amorphous La0.9Tm0.1O1.5/InP insulator-semiconductor interface; ML-r²SCAN with hybrid band edges (remark: a learned potential made the glass; this method failed a lab check; 4f levels left out); electron tunneling barrier 2.5 eV
Ag2CuMnO4 [C2/m]; ML-r²SCAN+U; rigidity modulus 35 GPa
amorphous TaO1.49N0.67; ML-r²SCAN+rVV10 (remark: a learned potential made the glass); formation energy E_f -2.5 eV/atom
amorphous Mg63La16Nb16Ti5 oxide; ML-r²SCAN with HSE06's shift (remark: a learned potential made the glass; this method failed a lab check); estimated band gap energy by the Tauc method 4.6 eV
Gd2ICl5 [Amm2]; ML-r²SCAN (remark: without LO-TO splitting); top zone-centre optical mode 263 cm⁻¹
Os(0001)–HfSiO4(101) (zircon type) interface; ML-r²SCAN+rVV10 (remark: this method failed a lab check); work of interfacial separation per unit area 1.3 J/m^2
Lu3Ga3CoB3N4 [P-3], (0001) surface; ML-r²SCAN; WF 4.4 eV
BeHg2Te3 [Cmc2_1], yttrium dopant on a mercury site, growth conditions most conducive to defect formation; ML-r²SCAN+rVV10 with HSE06 band edges (remark: further charges may be stable); defect formation energy with E_F halfway between the VBM and CBM 1.4 eV
AlCr3Mg2S8 [R-3m], neutral sulfur vacancy, under sulfur-rich conditions; ML-HSE; E_f 3.8 eV
Ta(110)–LiNbO3(11−20) (lithium niobate type) interface; ML-r²SCAN+rVV10 with HSE06 band edges; Schottky barrier Φ_n 0.8 eV
AlCdInP4Sn [I-4]; ML-HSE; ΔH_f -0.3 eV/atom
(011)-oriented Cs2O3Ti surface [Cmcm], from the bulk band edges; ML-HSE; ionisation energy 4.8 eV
junction between In0.5Al0.125Ga0.375As and InGaP (81.25% In), pseudomorphic on InAs(001); ML-HSE06+SOC (remark: this method failed a lab check); band offset VBM(In0.5Al0.125Ga0.375As) − VBM(In0.8125Ga0.1875P) 0.2 eV
(010)-oriented Al3Au2CuNb3 surface [C222]; ML-DFT-LDA; surface formation energy 2.2 J/m^2
Pb4Sn2NbAsO13 [C2]; ML-r²SCAN; electron effective mass m* 0.4 m0
Bi8GeBr6 [C2/c]; ML-HSE; estimated band gap E_g 1.0 eV